Machine-learning estimates, not calculations

Cmcm Nb2B3(111) on I4/mmm WSi2(110)
functional: ML-predicted r2SCAN+rVV10
work of interfacial separation: 3.6 J/m2

rock-salt ThP(100)/orthorhombic Ta₅B₆(111)
functional: ML-predicted r2SCAN+rVV10
work of interfacial separation: 2.6 J/m2

Ag(111) coating on HfSi(210)
functional: ML-predicted r2SCAN+rVV10
remark: this method has passed no lab check, and failed one on pairs that react
work of separation (WoS): 2.2 J/m2

tetragonal BaTe₃(001)/cubic RbF(100)
functional: ML-predicted r2SCAN+rVV10
work of interfacial separation: 0.2 J/m2

cubic InSb(110)/tetragonal Na₂HgO₂(001)
functional: ML-predicted r2SCAN+rVV10
work of interfacial separation: 0.2 J/m2

tetragonal Nb₅Ge₃(211)/CsCl-type TbZn(100)
functional: ML-predicted r2SCAN+rVV10
work of interfacial separation: 3.2 J/m2

tetragonal Mo₅Si₃(100)/CsCl-type YbPd(110)
functional: ML-predicted r2SCAN+rVV10
work of interfacial separation: 2.8 J/m2

CsCl-type LiTl(111)/D0a TaNi₃(001)
functional: ML-predicted r2SCAN+rVV10
work of interfacial separation: 2.5 J/m2